bct In (001) on top of cubic SiC₂N₄ (100); ML-r²SCAN+rVV10 (remark: this method failed a lab check); W_sep: 0.75 J/m2
Fm-3m ScB12(111) on I41/a SrAu2O4(100); ML-r²SCAN+rVV10 (remark: this method failed a lab check); W_sep: 4.64 J/m2
tetragonal CuAu (101) on top of anti-K2NiF4-type Ca₄P₂O (001); ML-r²SCAN+rVV10 (remark: this method failed a lab check); W_sep: 1.34 J/m2
Fm-3m K2S(111) on Fm-3m PbSe(100); ML-r²SCAN+rVV10 (remark: this method failed a lab check); W_sep: 0.39 J/m2
tetragonal TaTe₄ (100) on top of tetragonal Bi₂O₂Se (101); ML-r²SCAN+rVV10 (remark: this method failed a lab check); W_sep: 0.33 J/m2
tetragonal PrSF (001) on top of cubic Laves phase YPt₂ (100); ML-r²SCAN+rVV10 (remark: this method failed a lab check); W_sep: 1.67 J/m2
trigonal La₂O₂Se (011̄1) on top of cation-ordered rock-salt Li₃NbO₄ (100); ML-r²SCAN+rVV10 (remark: this method failed a lab check); W_sep: 0.79 J/m2
Pa-3 ZnSe2(100) on Cmce Ba5Sb4(100), fit 2; ML-r²SCAN+rVV10 (remark: this method failed a lab check); W_sep: 1.21 J/m2
cubic LiBr (110) on top of cubic MgS (100); ML-r²SCAN+rVV10 (remark: this method failed a lab check); W_sep: 0.42 J/m2
cubic Nb₃Pt (100) on top of cubic BeS (110), coincidence cell 2; ML-r²SCAN+rVV10 (remark: this method failed a lab check); W_sep: 1.79 J/m2
tetragonal Ba₂ZnN₂ (110) on top of cubic MgS (100), coincidence cell 2; ML-r²SCAN+rVV10 (remark: this method failed a lab check); W_sep: 0.75 J/m2
cubic LaNi₂ (110) on top of Ge₃As₄ (101̄0) (P31c); ML-r²SCAN+rVV10 (remark: this method failed a lab check); W_sep: 2.78 J/m2
fcc Cu (111) on top of cubic TiIr₃ (110), coincidence cell 3; ML-r²SCAN+rVV10 (remark: this method failed a lab check); W_sep: 4.03 J/m2
cubic Rb₂S (110) on top of tetragonal AgAlS₂ (110); ML-r²SCAN+rVV10 (remark: this method failed a lab check); W_sep: 0.84 J/m2
orthorhombic PtGe₂ (010) on top of cubic CaO (100), coincidence cell 2; ML-r²SCAN+rVV10 (remark: this method failed a lab check); W_sep: 0.88 J/m2
tetragonal Ba₂OTe (001) on top of tetragonal InGaAs₂ (100) [zincblende (110)]; ML-r²SCAN+rVV10 (remark: this method failed a lab check); W_sep: 0.33 J/m2